These calculated values have been blurred a little, so none is exact.

For a nearest-neighbor Cl<sub>Se</sub>–V<sub>Se</sub> pair in ZnSe, the approximate DFT (r2SCAN) metastable charge-state transition level (+2/+3) referenced to the VBM is 1.07 eV.
Based on approximate DFT (r2SCAN), the metastable charge-state transition level (-1/0) referenced to the VBM for the Ge<sub>La</sub> defect in hexagonal La<sub>2</sub>O<sub>3</sub> (P-3m1, No. 164) is estimated at 1.9 eV.
If you need the metastable charge-state transition level (-1/0) referenced to the VBM for a nearest-neighbor Hf<sub>Al</sub>–V<sub>Al</sub> pair in rhombohedral LaAlO<sub>3</sub>, approximate hybrid DFT (HSE06) gives about 0.98 eV.
Question: For a nearest-neighbor Mg<sub>Cu</sub>–Mg<sub>Cu</sub> pair in cuprite Cu<sub>2</sub>O (remark: the host may rearrange around Mg_Cu–Mg_Cu(0)), what is the metastable charge-state transition level (0/+1) referenced to the VBM in approximate DFT (r2SCAN)? Answer: -0.24 eV.
For the V<sub>Ti</sub> defect in tetragonal SrTiO<sub>3</sub> (remark: sensitive to the host's soft mode; the perfect host can distort, which the reference lacks; v_Ti can rearrange into a lower defect), the metastable charge-state transition level (-3/-2) referenced to the VBM at the approximate hybrid DFT (HSE06) level of theory is about 1.4 eV.
The table lists the approximate DFT (r2SCAN) metastable charge-state transition level (0/+1) referenced to the VBM for Ge on La's site in hexagonal La2O3 (P-3m1) as 2.91 eV.
The metastable charge-state transition level (0/+1) referenced to the VBM obtained with approximate hybrid DFT (HSE06) for the C<sub>La</sub> defect in hexagonal La<sub>2</sub>O<sub>3</sub> (P-3m1, No. 164) (remark: C_La can rearrange into a lower defect) is 4.71 eV.
The approximate DFT (r2SCAN) value of the metastable charge-state transition level (-1/0) referenced to the VBM for Y vacancy in cubic Y2O3 (Ia-3) is 1.18 eV.
Using approximate hybrid DFT (HSE06), we find that the metastable charge-state transition level (+1/+2) referenced to the VBM for a nearest-neighbor Ga<sub>Mg</sub>–Ga<sub>Mg</sub> pair in MgO is about 5.5 eV.
For a nearest-neighbor B<sub>Be</sub>–V<sub>O</sub> pair in wurtzite BeO (remark: B_Be–v_O can rearrange into a lower defect), we find the approximate hybrid DFT (HSE06) metastable charge-state transition level (0/+1) referenced to the VBM to be about 6.8 eV.
System: a nearest-neighbor Ca<sub>Zr</sub>–Ga<sub>Zr</sub> pair in monoclinic ZrO<sub>2</sub> (P2<sub>1</sub>/c, No. 14); functional: approximate DFT (r2SCAN); metastable charge-state transition level (-3/-2) referenced to the VBM: about 1.39 eV.
When a nearest-neighbor Cd<sub>Ga</sub>–V<sub>Ga</sub> pair in GaN (remark: Cd_Ga–v_Ga can rearrange into a lower defect) is treated with approximate DFT (r2SCAN), the metastable charge-state transition level (-2/-1) referenced to the VBM is about 1.40 eV.
